Approximate values from a learned model.

crystal & symmetry & theory & result \\
\hline
Ga5 Pd2 Sc5 & Immm, No. 71 & ML-r2SCAN & plasma frequency 2.74 eV \\
Ca3 In3 Zn2 & Cmcm, No. 63 & ML-r2SCAN & plasma frequency 3.49 eV \\
In1 Ir1 Ta1 Zr1 & F-43m, No. 216 & ML-r2SCAN & plasma frequency 2.29 eV \\
Cd4 La23 Os7 & P63mc, No. 186 & ML-r2SCAN, from the Fermi surface & mean plasma frequency 1.18 eV \\
Pd5Sn7 & C2 & ML-r2SCAN & plasma frequency 4.18 eV \\
Co1 Rh2 Te4 & Fd-3m, No. 227 & ML-r2SCAN & plasma frequency 1.19 eV \\
Al2 Au2 Mn1 & P-6m2, No. 187 & ML-r2SCAN & plasma frequency 4.58 eV \\
Co2 Ga1 Pr1 & P2/m, No. 10 & ML-r2SCAN & plasma frequency 2.87 eV \\
Ag2 Mg9 Nb1 & P4/mmm, No. 123 & ML-r2SCAN & plasma frequency 3.98 eV \\
Zr2Mn4PdPt & C2 & ML-r2SCAN & plasma frequency 1.79 eV \\
Mn1 Nb3 & R-3, No. 148 & ML-r2SCAN & plasma frequency 3.14 eV \\
Ge2 Ir1 Rh1 & Pmn21, No. 31 & ML-r2SCAN & plasma frequency 4.16 eV \\
SnNb2H6 & Immm & ML-r2SCAN, from the Fermi surface & mean plasma frequency 3.80 eV \\
Cu1 Sc2 Ti1 & P4/mmm, No. 123 & ML-r2SCAN & plasma frequency 2.71 eV \\
Be17 Ru2 & R-3m, No. 166 & ML-r2SCAN & plasma frequency 3.69 eV \\
BaYSn3 & I-4m2 & ML-r2SCAN & plasma frequency 2.77 eV \\
Ga3B7MoAu2 & P63/mmc & ML-r2SCAN & plasma frequency 4.07 eV \\
Mg2 Ni3 Si18 Ta3 & P63/mmc, No. 194 & ML-r2SCAN & plasma frequency 2.74 eV \\
Ag1 Co1 Pd2 & R-3m, No. 166 & ML-r2SCAN & plasma frequency 6.47 eV \\
Al1 Bi1 Sn2 & Pmn21, No. 31 & ML-r2SCAN+rVV10 & plasma frequency 3.90 eV \\
Ba2 In1 N1 Sc1 & P4/mmm, No. 123 & ML-r2SCAN & plasma frequency 2.63 eV \\
La1 Ru3 Si2 & P6/mmm, No. 191 & ML-r2SCAN & plasma frequency 4.83 eV \\
Cu1 Hf4 Ir1 Ti2 & P-6m2, No. 187 & ML-r2SCAN & plasma frequency 2.50 eV \\
NbPdAg & I-42m & ML-r2SCAN & plasma frequency 5.07 eV \\
Al1 Pt3 & Cmmm, No. 65 & ML-r2SCAN & plasma frequency 5.30 eV \\
Bi9 Co19 Re2 Rh3 & P42/mcm, No. 132 & ML-r2SCAN & plasma frequency 2.44 eV \\
Al8 Co6 Zn1 & R-3, No. 148 & ML-r2SCAN & plasma frequency 3.49 eV \\
Al3 Cu1 Ni4 & I4/mmm, No. 139 & ML-r2SCAN & plasma frequency 6.11 eV \\
Ba5 Ca1 & Immm, No. 71 & ML-r2SCAN & plasma frequency 1.59 eV \\
Ca1 Mg1 Sn1 & P63/mmc, No. 194 & ML-r2SCAN & plasma frequency 1.29 eV \\
Ag1 Al12 O20 S2 Y4 & P2/m, No. 10 & ML-r2SCAN+U & plasma frequency 1.42 eV \\
Pt1 Rh1 Zn4 & C2/m, No. 12 & ML-r2SCAN & plasma frequency 6.30 eV \\